TiMnScSn [F-43m] by ML-r²SCAN → predicted VBM–CBM gap 0.00 eV
Cu4AuZn(2 1 3) [I-4m2] by ML-PBEsol → specific surface energy 1.57 J/m²
non-crystalline Si–Hf–Y–O (14.3 at.% Si, 10.8 at.% Hf, 9.8 at.% Y and 65 at.% O) by ML-r2SCAN+rVV10 (remark: a learned potential made the glass) → mass density ρ_m 5.36 g/cm^3
CdGa2Se2S2 [P1] by ML-r²SCAN → static dielectric constant 9.2